ML-r²SCAN+rVV10 predicts that the (1 0 0) surface plane of CdTi2TeO6 (space group No. 15) has an E_vac − E_VBM of 5.82 eV. ML-r²SCAN+rVV10 with HSE06 band edges gives a Sr(K) center in LaKTe2 (space group No. 166) (remark: further charges may be stable) a (+/0) donor level above the valence band of 2.16 eV. ML-r2SCAN gives Nb2Si2O12S (space group No. 9) an average electron effective mass of 7.4 m₀. ML-r²SCAN+rVV10 gives a film of Mo (110) on KSmS2 (10-14) (remark: this method failed a lab check) an ideal work of separation (W_sep) of 1.40 J m-2. ML-r2SCAN predicts that V3Pt4 (space group R3) has a formation enthalpy of -0.57 eV per atom. ML-r2SCAN gives the (2 1 1) surface plane of Fe2TaTi (space group No. 123) a work function φ of 3.90 eV. ML-r²SCAN+rVV10 with HSE06 band edges predicts that Pt3Sn (111) bonded to AlF3 (10−10) (rhombohedral trifluoride structure) has a Schottky barrier height for electrons of 2.71 eV. ML-r2SCAN gives Hf-doped Cu at 450 K a GB segregation free energy of -0.87 eV. ML-HSE06 predicts that TiK2TeSe2 (space group No. 63) has an estimated electronic band gap of 1.31 eV. ML-r²SCAN with HSE06 band edges gives CaAl2 on 6H-SiC(000-1) (remark: this method failed a lab check) a Schottky barrier height for electrons of 1.69 eV. ML-r2SCAN gives the (0001) surface plane of Zn7Zr2 (space group No. 166) a ΔE_ads(COOH) at the r²SCAN level of -1.50 eV. ML-r2SCAN predicts that Ga2Li2GeS6 (space group No. 43) has a r2SCAN electronic dielectric constant of 4.70. ML-r²SCAN with HSE06 band edges gives a Pt3Sn/Si (100) Schottky contact, with segregated Zn (remark: this method failed a lab check) a Schottky barrier height for electrons of 0.66 eV. ML-HSE06+SOC predicts that Zn0.9375Cd0.0625Te/Hg0.25Zn0.75Te on InAs(110) (remark: this method failed a lab check) has a hole barrier from Zn0.9375Cd0.0625Te into Hg0.25Zn0.75Te of -0.22 eV. ML-HSE06+SOC predicts that InxAl1−xP (x = 0.1875)/In0.3125Ga0.6875As0.125P0.8125Sb0.0625 on GaAs(001) (remark: this method failed a lab check) has an electron barrier from In0.1875Al0.8125P into In0.3125Ga0.6875As0.125P0.8125Sb0.0625 of 0.27 eV. ML-HSE06 predicts that Ge2O3 (space group C2/m) has an estimated electronic band gap of 3.58 eV. ML-r²SCAN+rVV10 gives GaS monolayer supported on Pb (110) a work of separation without relaxation of 0.28 J m-2. ML-r²SCAN+U predicts that Ti2BaO4 (space group No. 8) has a B0 of 134 GPa. ML-r²SCAN+rVV10 with HSE06 band edges predicts that a cubic TaN (100) contact on CaMoO4 (001) (remark: this method failed a lab check) has a Schottky barrier height for electrons of 0.42 eV. ML-r2SCAN gives Sc2O3-SiO2-La2O3 glass (molar ratio 27.6:50.7:21.6) (remark: a learned potential made the glass) a formation energy per atom of -3.46 eV per atom. ML-r2SCAN gives the (1 0 0) surface plane of Ti4CrN5 (space group No. 12) a specific surface energy of 1.48 J m-2. ML-r2SCAN predicts that ScRbCs2F6 (space group No. 225) has a hole effective mass of 12.4 m₀. an ML model of a dielectric-dependent hybrid+SOC gives PbSnO3/BaxCa1−xZrO3 (x = 0.5) on Ba0.5Pb0.5ZrO3(001) (remark: this method failed a lab check) a hole barrier from PbSnO3 into Ba0.5Ca0.5ZrO3 of 0.85 eV. ML-r²SCAN with HSE06's shift predicts that amorphous Si47Sr27Al26 oxide (remark: a learned potential made the glass; this method failed a lab check) has an estimated E_Tauc of 6.23 eV. ML-r2SCAN gives Co48Ni27B25 glass (remark: a learned potential made the glass) a dens. of 8.24 g cm⁻³. ML-r²SCAN+rVV10 predicts that ordered Mg0.5Cd0.5As2 (space group No. 22) has a B0 of 45.2 GPa. ML-HSE06 gives CdCaCs2As2 (space group No. 115) an estimated electronic band gap of 1.40 eV. ML-r2SCAN gives Ca6Rh2Au (space group Immm) an electrical resistivity at 300 K of 43.0 uOhm cm. ML-r2SCAN predicts that Co85Y15 glass (remark: a learned potential made the glass) has a dens. of 7.74 g cm⁻³. ML-r²SCAN+rVV10 predicts that amorphous In78Ga13Se9 oxide (remark: a learned potential made the glass) has a dens. of 6.50 g cm⁻³. ML-r2SCAN predicts that Hg2In30O46(O2) (space group P1) has a shear modulus of elasticity of 58 GPa. ML-r²SCAN+rVV10 gives Ba (110) bonded to Sc-ended ScB2 (11−21) (aluminium diboride structure) (remark: this method failed a lab check) a separation work of 1.23 J m-2.